Task: estimate the ML-r²SCAN+rVV10 with HSE06 band edges result for F_i in WRu3O5F10 [P1] (in the growth that favours it most) (remark: further charges may be stable).
Answer: formation energy with the Fermi level at midgap 1.40 eV

Q: What does ML-r²SCAN with HSE06 band edges give for O_P in InPS4 [I-4] (in the growth that favours it most) (remark: further charges may be stable)?
A: The formation energy with the Fermi level at midgap is 2.62 eV.

Task: estimate the ML-r²SCAN with HSE06 band edges result for In_Sr in InSr3AgS5 [P312] (in the growth that favours it most) (remark: further charges may be stable).
Answer: formation energy with the Fermi level at midgap 0.76 eV

Q: What does ML-r²SCAN+rVV10 with HSE06 band edges give for Va_Al in Al2Ba3Se6 [C2/c] (in the growth that favours it most) (remark: further charges may be stable)?
A: The formation energy with the Fermi level at midgap is 0.74 eV.

Task: estimate the ML model of the study of a defect (r²SCAN, against HSE06's band edges) result for H_i in GaBe2CuTe4 [I-42m] (remark: further charges may be stable).
Answer: ΔE_f of the defect at midgap under optimal growth conditions for its formation 1.87 eV

Q: What does ML-r²SCAN with HSE06 band edges give for Br_O in TeO2 (tellurium dioxide) [Fdd2] (in the growth that favours it most) (remark: further charges may be stable)?
A: The formation energy with the Fermi level at midgap is 1.72 eV.

Q: What does ML-r²SCAN with HSE06 band edges give for F_O in LaAlO3 (LAO) [Cmcm] (in the growth that favours it most) (remark: further charges may be stable)?
A: The formation energy with the Fermi level at midgap is -0.66 eV.

Task: estimate the ML-r²SCAN with HSE06 band edges result for Y_Sr in In2Sr2O5 [C2/m] (in the growth that favours it most) (remark: further charges may be stable).
Answer: formation energy with the Fermi level at midgap -0.71 eV

Task: estimate the ML model of the study of a defect (r²SCAN+rVV10, against HSE06's band edges) result for interstitial H in LiB6C [Amm2] (remark: further charges may be stable).
Answer: ΔE_f of the defect at midgap under optimal growth conditions for its formation 1.95 eV

Task: estimate the ML-r²SCAN with HSE06 band edges result for In_Si in BaCu2SiTe4 [I-42m] (in the growth that favours it most) (remark: further charges may be stable).
Answer: formation energy with the Fermi level at midgap 0.09 eV

Task: estimate the ML-r²SCAN with HSE06 band edges result for Co_Zn in ZnYNO [R-3m] (in the growth that favours it most) (remark: further charges may be stable).
Answer: formation energy with the Fermi level at midgap 0.79 eV

Q: What does an ML model of the study of a defect (r²SCAN, against HSE06's band edges) give for Ge_i in Sc2Si2O7 (scandium disilicate) [Fd-3m] (remark: further charges may be stable)?
A: The ΔE_f of the defect at midgap under optimal growth conditions for its formation is 6.26 eV.